ML estimates for possibly hypothetical materials (not first-principles results).

With ML-DFT (r2SCAN), we obtain for La2 O3 (space group #164) a DOS-weighted average phonon frequency ωav of 250 1/cm.

Calculations on Ir3 Si2 V2 (space group #160) with ML-DFT (r2SCAN) yield a DOS-weighted average phonon frequency ωav of 222 1/cm.

Calculations on Au1 Fe1 O7 W2 (space group #5) with ML-r2SCAN+U yield a DOS-weighted average phonon frequency ωav of 351 1/cm.

With ML-DFT (r2SCAN), we obtain for Br1 Hf1 N1 (space group #14) a DOS-weighted average phonon frequency ωav of 279 1/cm.

With ML-r2SCAN+rVV10, we obtain for Cd1 Rb2 Se2 Sn1 Te2 (space group #42) a DOS-weighted average phonon frequency ωav of 100 1/cm.

With ML-r2SCAN+rVV10, we obtain for HgGa4Sb4S (space group R3m) a DOS-weighted average phonon frequency ωav of 149 1/cm.

Calculations on La3 Pt4 Zn4 (space group #71) with ML-DFT (r2SCAN) yield a DOS-weighted average phonon frequency ωav of 106 1/cm.

With ML-DFT (r2SCAN), we obtain for Zr10UAl7Cr14C18 (space group I-4m2) a DOS-weighted average phonon frequency ωav of 360 1/cm.

With ML-DFT (r2SCAN), we obtain for KSr2(CO2)I3 (space group Fd-3m) a DOS-weighted average phonon frequency ωav of 255 1/cm.

With ML-r2SCAN+rVV10, we obtain for Ba6 O2 S1 Te3 (space group #12) a DOS-weighted average phonon frequency ωav of 117 1/cm.

Calculations on O8 Si1 Zr3 (space group #215) with ML-DFT (r2SCAN) yield a DOS-weighted average phonon frequency ωav of 425 1/cm.

Calculations on Cr1 In2 O8 Te1 (space group #65) with ML-DFT (r2SCAN) yield a DOS-weighted average phonon frequency ωav of 381 1/cm.